Calculated results with some random noise added

With approximate HSE06, we obtain for a Si atom occupying an As site paired with Zn substituting for Ga in zinc-blende GaAs a binding energy evaluated at mid-gap of -0.53 eV.
Calculations on a Ge atom occupying a Ga site next to a H interstitial in β-Ga2O3 with approximate HSE06 yield a pair binding energy for a Fermi level at mid-gap of -0.42 eV.
With approximate HSE06, we obtain for interstitially diffusing Hf in the +4 charge state in anatase TiO2 a diffusion barrier (in all three dimensions) of 1.8 eV.
Calculations on the B_Si-P_Si pair in orthorhombic Si2N2O with approximate HSE06 yield a binding energy for B_Si(0) + P_Si(+1) → B_Si–P_Si(+1) of 0.27 eV.
Calculations on F on O's site next to Mg on Hf's site in polar orthorhombic HfO2 with approximate HSE06 yield a thermodynamic charge transition level (-1/-3) from the valence band of 6.16 eV.
With approximate HSE06, we obtain for Ga at a site normally held by Mg and Ga substituting for Mg side by side in periclase (MgO) an energy of the +2/0 transition above the valence band top of 5.42 eV.
With approximate HSE06, we obtain for Ca on Zr's site next to a vacancy of O in monoclinic ZrO2 (P21/c) a binding energy for E_F pinned at mid-gap of 1.5 eV.
With approximate r2SCAN, we obtain for Hf in interstitial configuration carrying total charge +2 in ZnTe (zinc-blende) a long-range migration barrier (in all three dimensions) of 0.95 eV.
Calculations on a nearest-neighbor pair of a vacant Sc site and N at an O site in cubic Sc2O3 with approximate HSE06 yield a +1/0 level, VBM-referenced of 2.76 eV.
With approximate HSE06, we obtain for the N_Ge-N_Ge complex in germanium a binding energy in the neutral charge state of 1.44 eV.
Calculations on Mg replacing a Hf atom next to Ta at a Hf site in HfZrO4 (Pc) (an ordered alloy) with approximate HSE06 yield a position of the -1/-2 level above the VBM of 5.09 eV.
With approximate HSE06, we obtain for Al on In's site next to Al on In's site in bixbyite In2O3 a binding energy of the complex formed via Al_In(0) + Al_In(+1) → Al_In–Al_In(+1) of -0.22 eV.